A fitted model's guesses (not calculations).

Formula  Symmetry  System  Functional  Remark  Result
AlN(11−20) (wurtzite structure) with a Ni(111) overlayer  -  -  ML-r2SCAN+rVV10 with HSE06 band edges  -  n-type Schottky barrier 3.1 eV
LaHfAu4Ca2  R-3m, No. 166  -  ML-r2SCAN meta-GGA  -  free-carrier plasma frequency 3.7 eV
monolayer WSi2N4 on In(001)  -  -  ML-r2SCAN+rVV10  -  Wad (unrelaxed) 0.3 J m⁻²
monolayer PdSe2 on CoSi2(110)  -  -  ML-r2SCAN+rVV10  -  Wad (unrelaxed) 2.5 J m⁻²
IrCd7P8Sn16Sb32  P-4, No. 81  -  ML-r2SCAN+rVV10  -  estimated VBM–CBM gap 0.0 eV
(110)-oriented Ca3Zn9Ge2 surface  Immm, No. 71  -  ML-r2SCAN meta-GGA  -  E_vac − EF 3.6 eV
Li2Pd3Cu3  Pmmm, No. 47  -  ML-r2SCAN meta-GGA  -  free-carrier plasma frequency 5.5 eV
YAlO3(010) (orthorhombic perovskite structure) with a Ca(001) overlayer  -  -  ML-r2SCAN+rVV10  this method failed a lab check  interface separation energy 2.5 J m⁻²
GaSb0.9375As0.0625/Al0.125In0.875As heterojunction (substrate: GaAs(001))  -  -  ML-HSE06 with spin–orbit coupling  this method failed a lab check  ΔEv (GaAs0.0625Sb0.9375 relative to In0.875Al0.125As) 0.9 eV
Y0.5La0.5ScO3/K0.5Na0.5Nb0.5Sb0.5O3 heterojunction (substrate: K0.5Na0.5Nb0.5Sb0.5O3(001))  -  -  an ML model of a dielectric-dependent hybrid with spin–orbit coupling  this method failed a lab check  ΔEc (K0.5Na0.5Nb0.5Sb0.5O3 relative to La0.5Y0.5ScO3) -2.0 eV
Rb2Ba2Si3O9  Pc, No. 7  -  ML-HSE06 hybrid DFT  -  high-frequency dielectric constant 2.6
AcScO3  Pnma, No. 62  -  ML-r2SCAN+U and HSE06  -  high-frequency dielectric constant 4.3
Al2SeO6  Pnnm, No. 58  -  ML-HSE06 hybrid DFT  -  estimated VBM–CBM gap 4.8 eV
AcScAgRh5S11  R3m, No. 160  interstitial Ag (Ag_{i})  ML-r2SCAN with HSE06 band edges  further charges may be stable  trap level Et − Ev (+1/0) 1.5 eV
(310)-oriented Co5SiB2 surface  I4/mcm, No. 140  -  ML-r2SCAN meta-GGA  -  E_vac − EF 4.8 eV
amorphous Zr0.8B0.2O1.63N0.18/GaN insulator-semiconductor interface  -  -  ML-r2SCAN with hybrid band edges  a learned potential made the glass; this method failed a lab check  conduction-edge offset (barrier for electrons) 1.4 eV